Estimates, from a fitted model

For each compound: ML-estimated volume per atom [Å³]; ML-estimated fusion temperature [K]; ML-estimated Young's modulus E [gigapascals]; ML-estimated bulk modulus B [GPa]; ML-estimated hardness [GPa]
Cs₂MgMn₂SiAs₄, 27.0 1334 45.2 28.2 3.49
HoMn₄Ni₃O₁₂, 9.71 1726 230 196 12.8
ZnMoH₄NO, 9.97 673 49.4 34.8 2.88
Ni2W3N, 12.09 1952 396 372 15.4
DyCuTe3As [Cmcm], 27.0 1103 51 36.9 1.90
K₃P₂Au₃, 26.1 972 31.9 27.7 1.50
KSbS₁.₂Se₀.₈, 29.4 786 25.3 19.3 0.71
Na6Co(TeO5)2, 11.94 1313 98 80 3.05